Neural-network predictions for known or invented materials (not simulated directly):

According to ML-hybrid DFT (HSE06), an antimony-site vacancy in Be2Sn2Sb3P (C2) (remark: further charges may be stable) has an acceptor ionization energy (0/-1) of 0.36 eV.
At the ML-r2SCAN with HSE06 band edges level, antisite phosphorus on the yttrium sublattice in YPO4 (I41/amd) (remark: further charges may be stable) shows a transition level ε(+1/0) measured from the VBM of 1.63 eV.
At the ML-r2SCAN+rVV10 with HSE06 band edges level, the Ti(0001)/single-layer MoSSe (S side down) contact (remark: this method failed a lab check) shows a Schottky barrier to the conduction band of 0.80 eV.
At the ML-DFT (r2SCAN) level, amorphous Fe50Ni27Ba23 (remark: a learned potential made the glass) shows a formation energy of 0.11 eV per atom.
According to ML-r2SCAN+rVV10 with HSE06 band edges, the Rh(100)/single-layer WSSe (Se side down) contact (remark: this method failed a lab check) has a Schottky barrier to the conduction band of 1.11 eV.
At the ML-HSE06 with spin–orbit coupling level, the GaSb0.4375As0.5625/In0.375Al0.625As0.25P0.75 heterojunction, (110) orientation, at the in-plane lattice constant of GaAs0.0625P0.9375 (remark: this method failed a lab check) shows a valence band offset Ev(GaAs0.5625Sb0.4375) − Ev(In0.375Al0.625As0.25P0.75) of 1.30 eV.
According to ML-r2SCAN+rVV10, K4Sn(P2S6)2 (C2/c) has a mh of 3.5 m_e.
At the ML-r2SCAN+rVV10 level, amorphous Ge77Ba13Si10 oxynitride with 50% N (remark: a learned potential made the glass) shows a formation energy of -1.22 eV per atom.